Calculated results with some random noise added

According to approximate hybrid DFT (HSE06), a Sn$_{\mathrm{Ga}}$-N$_{\mathrm{O}}$ pair in monoclinic Ga$_{2}$O$_{3}$ has a transition level above valence band (+1/0) of 1.9 eV.

At the approximate hybrid DFT (HSE06) level, Cl on C's site in 4H-SiC (P63mc) shows a transition level above valence band (+1/0) of 2.45 eV.